Machine-learning estimates, not calculations

According to ML-hybrid DFT (HSE06), the Zn-In pair (Zn(Zr)–In(Zr)) in monoclinic ZrO2 has an Eb (In(Zr)^+1 + Zn(Zr)^+1 -> (In(Zr)–Zn(Zr))^+2, energy cost of separating the pair) of 0.63 eV.
At the estimated hybrid DFT (HSE06) level, the vacancy-Ca pair (Va(S)–Ca(W)) in tungstenite (WS2) (P6_3/mmc) shows an Eb (Ca(W)^-2 + Va(S)^0 -> (Ca(W)–Va(S))^-2, energy cost of separating the pair) of 0.54 eV.
According to ML-hybrid DFT (HSE06), the Y-Ge pair (Y(Hf)–Ge(Zr)) in monoclinic ordered Hf0.5Zr0.5O2 (Pc) (atomically ordered alloy) has an Eb (Ge(Zr)^+1 + Y(Hf)^-1 -> (Ge(Zr)–Y(Hf))^0, energy cost of separating the pair) of 0.39 eV.
At the ML-estimated hybrid DFT (HSE06) level, the H-Si pair (H(i)–Si(In)) in monoclinic InGaZnO4 (P2/m) (atomically ordered alloy) shows an Eb (EF at the CBM, energy cost of separating the pair) of 0.15 eV.
According to ML-predicted hybrid DFT (HSE06), vacancy-assisted diffusion of substitutional C on O sites in α-quartz GeO2 (P3_121) (2- charge state) has a migration barrier of 3.54 eV.
At the estimated hybrid DFT (HSE06) level, the Ni-F pair (Ni(i)–F(i)) in diamond cubic Si (Fd-3m) shows an Eb (F(i)^+1 + Ni(i)^0 -> (F(i)–Ni(i))^+1, energy cost of separating the pair) of 0.21 eV.
At the surrogate hybrid DFT (HSE06) level, Al on Hf's site next to Li on Hf's site in monoclinic HfO2 (P21/c) (remark: shallow levels aren't counted) shows a (0/-1) defect level above the top of the valence band of 1.16 eV.
At the ML-estimated hybrid DFT (HSE06) level, the O-Ge pair (O(As)–Ge(Ga)) in zinc-blende GaAs shows an Eb (neutral defects, energy cost of separating the pair) of 1.45 eV.
At the ML-hybrid DFT (HSE06) level, the O-Fe pair (O(Al)–Fe(Al)) in rhombohedral LaAlO3 (R-3c) shows an Eb (Fe(Al)^+1 + O(Al)^+2 -> (Fe(Al)–O(Al))^+3, energy cost of separating the pair) of -0.08 eV.
At the ML-estimated hybrid DFT (HSE06) level, the W-Nb pair (W(Ga)–Nb(Ga)) in beta-Ga2O3 shows an Eb (Nb(Ga)^+1 + W(Ga)^0 -> (Nb(Ga)–W(Ga))^+1, energy cost of separating the pair) of 0.25 eV.
According to ML-hybrid DFT (HSE06), N on Ge's site next to P on Ge's site in diamond-cubic Ge (Fd-3m) has an Eb (N(Ge)^-1 + P(Ge)^+1 -> (N(Ge)–P(Ge))^0, energy cost of separating the pair) of 1.1 eV.
At the estimated hybrid DFT (HSE06) level, the Al-Zr pair (Al(i)–Zr(Al)) in wurtzite AlN (P6_3mc) (remark: shallow levels aren't counted) shows a (+1/0) defect level above the top of the valence band of 4.41 eV.
At the estimated hybrid DFT (HSE06) level, the Ta-C pair (Ta(B)–C(N)) in c-BN shows an Eb (EF at the CBM, energy cost of separating the pair) of -0.1 eV.
At the ML-estimated hybrid DFT (HSE06) level, vacancy-assisted diffusion of substitutional Ge on Mg sites in rock-salt MgO (Fm-3m) (2- charge state) shows a migration barrier of 2.21 eV.
At the surrogate hybrid DFT (HSE06) level, the F-Pd pair (F(i)–Pd(Si)) in 3C-SiC (F-43m) (remark: shallow levels aren't counted) shows a (-1/-2) defect level above the top of the valence band of 1.74 eV.
According to ML-estimated hybrid DFT (HSE06), the Ni-vacancy pair (Ni(i)–Va(Si)) in zinc-blende Si0.5Ge0.5 (atomically ordered alloy) (remark: shallow levels aren't counted) has a (0/-1) defect level above the top of the valence band of 0.36 eV.